{"formula": "BaPt₂V₃", "sg": "#63", "xc": "ML-r²SCAN", "ωp [eV]": 1.85}
{"formula": "In₈N₇Yb₁₉", "sg": "#225", "xc": "ML-r²SCAN", "G [GPa]": 43.8}